Surrogate-model predictions

estimated r²SCAN+rVV10 gives a film of CuS(0001) [P6<sub>3</sub>/mmc] on ZnS(110) [F-43m] (remark: this method failed a lab check: work of separation) a W<sub>sep</sub> of 0.6 J m-2.
estimated r²SCAN+rVV10 gives a film of TaB<sub>2</sub>(0001) [P6/mmm] on TiC(100) [Fm-3m] a W<sub>sep</sub> of 4.5 J m-2.